Within ML-r2SCAN meta-GGA, the TiAl₃–β-Ga₂O₃(2̄01) interface is found to have an interface energy of -2.79 J/m².
Lu₂MgTiSiO₈(100) (#14) was studied in ML-r2SCAN meta-GGA, where its surface energy equals 1.18 J/m2.
CaSc₂O₄ (#62) was studied in ML-r2SCAN meta-GGA, where its shear modulus equals 90 GPa.
Within ML-r2SCAN meta-GGA, V₅TaPd₈ (#47) is found to have a bulk modulus of 171 GPa.
Within ML-r2SCAN meta-GGA, CaPtO₃ (#182) (absolute temperature 300 K) is found to have an isotopically pure lattice thermal conductivity of 16.8 W/(m K).
Within ML-r2SCAN+rVV10, amorphous Si90Hf10 oxide (remark: a learned potential made the glass) is found to have a density of 2.76 g/cm³.
Within ML-r2SCAN meta-GGA, KPrV₄O₁₂ (#4) is found to have a hole mass of 15.0 m_e.
Within ML-r2SCAN meta-GGA, Ga₂Nb₅N₄ (#187) is found to have a bulk modulus of 234 GPa.
PdP₂O₆(010) with a NbSe₃(001) overlayer was studied in ML-r2SCAN+rVV10 with HSE06 band edges (remark: this method failed a lab check), where its electron barrier equals 1.76 eV.
AlHf₄N₃ (#155) was studied in ML-r2SCAN+rVV10, where its bulk modulus equals 210 GPa.
Within ML-r2SCAN meta-GGA, the LaOs₂–3C-SiC(100) interface is found to have an interface energy of 1.14 J/m².
the MnSi–ZnO(0001̄) interface was studied in ML-r2SCAN with HSE06 band edges (remark: this method failed a lab check), where its electron barrier equals -0.31 eV.
amorphous Si74Zn26 oxide was studied in ML-r2SCAN meta-GGA (remark: a learned potential made the glass), where its static dielectric constant equals 5.26.
Within ML-HSE06 with spin–orbit coupling, the In₀.₃₁₂₅Ga₀.₆₈₇₅As₀.₇₅Sb₀.₂₅/InAlP (75% In) heterojunction grown on InP(110) (remark: this method failed a lab check) is found to have a hole barrier from the first layer into the second of 0.79 eV.
NaCrSiSe₄ (#6) was studied in ML-r2SCAN+rVV10, where its formation energy equals -0.82 eV/atom.
Within ML-r2SCAN+rVV10, amorphous Y63Si10Se27 (remark: a learned potential made the glass) is found to have a density of 4.82 g/cm³.
The (11-2) surface of Ti3In2Bi2Pd3Se12 (P2/m) was studied in ML-r2SCAN meta-GGA, where its work function equals 4.94 eV.
Within ML-r2SCAN+rVV10, monolayer BiOI on Ir(100) is found to have a unrelaxed work of separation of 0.97 J/m².
Within an ML model of a dielectric-dependent hybrid with spin–orbit coupling, the LaGaO₃/PbSn₀.₇₅Ti₀.₂₅O₃ heterojunction grown on K₀.₅Ag₀.₅TaO₃(001) (remark: this method failed a lab check) is found to have an electron barrier from the first layer into the second of -1.44 eV.
Within ML-r2SCAN meta-GGA, Al₂₉.₆Ta₄.₉Hf₃O₆₂.₅ glass (remark: a learned potential made the glass) is found to have a static dielectric constant of 10.8.
a HfS₃(001)/NaH(100) heterostructure was studied in ML-r2SCAN+rVV10 with HSE06 band edges, where its valence offset (film less substrate) equals -1.14 eV.
Within ML-r2SCAN+rVV10, C₃H₂Cl₃N₃ (#14) is found to have a hole mass of 8.3 m_e.
Within ML-r2SCAN+rVV10 with HSE06 band edges, an InNbO₄(010)/PbSe(100) heterostructure, fit 3 is found to have a valence offset (film less substrate) of -3.07 eV.
Within ML-r2SCAN meta-GGA, BeAg₂Hg₂O₄ (#125) (remark: without LO-TO splitting) is found to have a highest zone-center phonon of 811 cm-1.